{"formula": "crystalline NbBeN2 gate electrode on amorphous SiO2", "xc": "ML-DFT (r2SCAN)", "remark": "a learned potential made the glass; this method failed a lab check", "effective workfunction Φ_eff [eV]": 3.59}
{"formula": "Na(110)/rock salt-structured HfC(001) interface", "xc": "ML-r²SCAN+rVV10", "remark": "this method failed a lab check", "work of separation [J/m²]": 0.93}
{"formula": "CaNbO2N", "sg": "Pmc2_1, No. 26", "xc": "ML-DFT (r2SCAN)", "effective mass of a hole (m*h) [mₑ]": 1.32}
{"formula": "Ba7Sr3Ga10Pd6Au3", "sg": "Cm, No. 8", "xc": "ML-DFT (r2SCAN)", "G-modulus [GPa]": 16.1}